Output of a DFT surrogate for real and hypothetical materials (not calculations)

RbAgO(110)/BaSnO3(100) interface, fit 2
functional: ML-r²SCAN+rVV10 with HSE06 band edges
valence band offset ΔEv (positive if lower in BaSnO3): 0.37 eV

Si0.68Y0.21Sr0.11O1.03N0.51 glass
functional: an ML model of a learned potential
density: 3.45 g cm⁻³

MnSnO4 (manganese tin oxide) [P4/m, no. 83]
functional: ML-HSE06
predicted VBM–CBM gap: 3.13 eV

junction between KxAg1−xTaO3 (x = 0.5) and SrxCa1−xTiO3 (x = 0.5), strained to LaScO3 (001)
functional: an ML model of a dielectric-dependent hybrid + spin-orbit coupling
remark: this method failed a lab check
valence band offset ΔEv (positive if lower in Sr0.5Ca0.5TiO3): -0.08 eV

H-terminated diamond(100) with a WP2 overlayer
functional: ML-r²SCAN with HSE06 band edges
remark: this method failed a lab check
Schottky barrier to the conduction band: 4.91 eV

LaAuGa3 [Cmcm], neutral Ga vacancy, Ga-rich
functional: ML-r²SCAN
energy of formation: 1.14 eV

La7GdO12 (lanthanum gadolinium oxide) [I212121, no. 24], (121) slab
functional: ML-r²SCAN+rVV10
surface energy per unit area: 1.05 J/m2

MoSe2 monolayer in contact with Bi(01-12)
functional: ML-r²SCAN+rVV10 with HSE06 band edges
remark: this method failed a lab check
Schottky barrier to the conduction band: 0.55 eV

SnS monolayer in contact with As(0001)
functional: ML-r²SCAN+rVV10
unrelaxed interfacial cleavage energy: 0.34 J/m2

Zn(0001)–rock salt-type NaF(110) interface
functional: ML-r²SCAN+rVV10 with HSE06 band edges
Schottky barrier to the conduction band: 3.15 eV

CaMnH2O5 [Cm, no. 8], Mn vacancy defect, in the growth that favours it most
functional: ML-r²SCAN with HSE06 band edges
remark: further charges may be stable
defect formation enthalpy with the Fermi energy at midgap: 5.19 eV

Li2ZrN2 [P63mc], (0001) surface
functional: ML-r²SCAN
ionization potential (IP): 2.33 eV